We used a machine-learned model to estimate what the named method would give for every value below; these are not calculations or measurements. Some random noise has been added.

Based on surrogate HSE06 hybrid DFT, the binding energy of the complex for neutral defects (> 0 is attractive) for a pair made of an interstitial Al atom and substitutional Sn in diamond-cubic Ge is estimated at 0.1 eV.
As for interstitial Au next to interstitial Fe in zinc-blende SiGe (F-43m, an ordered alloy), the complex binding energy (positive if bound) for neutral pair from neutral constituents with surrogate HSE06 hybrid DFT comes out at 0.87 eV.
For reference, the surrogate HSE06 hybrid DFT neutral-interstitial binding energy for a cluster of three Sb substituted next to a vacancy in diamond cubic Si (Fd-3m) after capturing a single Na interstitial is 1.9 eV.
If surrogate HSE06 hybrid DFT is used for Si-site Ba next to Si-site Mg in zinc-blende SiGe (ordered alloy structure), the resulting pair binding energy (neutral pair from neutral constituents, positive = bound) is 0.9 eV.
The value we adopt for the surrogate HSE06 hybrid DFT pair binding energy (neutral pair from neutral constituents, energy released on pairing) of the complex formed by substitutional P and a Ni interstitial in Si-I is 0.70 eV.
The predicted binding energy of the complex (> 0 is attractive) for neutral defects for a silver–zinc defect pair (Ag_{Ge}–Znᵢ) in Ge, using surrogate HSE06 hybrid DFT, is about 1.6 eV.
Modelling the complex formed when the Ru_i defect joins a monovacancy with one In substituted in its first shell in diamond-cubic germanium (Fd3̄m, cubic) with surrogate HSE06 hybrid DFT, one finds that the interstitial binding energy (relative to the existing neutral cluster and a distant neutral interstitial, positive if bound) is about 2.7 eV.
Applied to the (Li(Si) + S(Si)) complex in zinc-blende Si0.5Ge0.5 (modeled as an ordered alloy), surrogate HSE06 hybrid DFT gives the binding energy (positive if they attract) (between neutral defects) as about 2.10 eV.
System: a single PBe2V defect in diamond cubic Si (Fd-3m); functional: surrogate HSE06 hybrid DFT; total complex binding energy (summed formation energies of the neutral constituents minus that of the neutral cluster): 4.96 eV.
As for the NAs2V cluster in diamond cubic elemental silicon (Fd-3m, no. 227), the cluster binding energy (isolated neutral vacancy and dopants minus the neutral cluster) with surrogate HSE06 hybrid DFT comes out at about 6.0 eV.
The surrogate HSE06 hybrid DFT value of the overall cluster binding energy (all species neutral, positive when more stable than the fully separated parts) for the dopant-decorated vacancy InN3V in diamond cubic Si (Fd-3m) is 8.44 eV.
In the surrogate HSE06 hybrid DFT description of an interstitial C atom bound to the vacancy-centred B2V cluster in diamond-cubic Ge (Fd-3m), the interstitial detachment energy (cost of moving the added interstitial far from the cluster, all species neutral) is 4.84 eV.
